Properties predicted by machine learning for materials that may not exist.

Within ML-r²SCAN+rVV10, trigonal ordered Cs₀.₅Rb₀.₅Se₀.₅S₀.₅ (P3m1) is found to have an estimated band-gap energy of 1.47 eV.
orthorhombic ordered Mg₀.₈Zn₀.₂O (Cmmm) was studied in ML-r²SCAN, where its estimated band-gap energy equals 4.07 eV.
Within ML-r²SCAN, orthorhombic Mn₄Al₄SbRu₇ (Cmm2) is found to have an estimated band-gap energy of 0.00 eV.
monoclinic FeNiP₂O₇ (P2₁/c) was studied in ML-r²SCAN+U, where its estimated band-gap energy equals 2.91 eV.